Crystal & Space group & Theory & TD [K] \\
\hline
BaPd4In3 & P4/mmm & ML-r²SCAN & 185 \\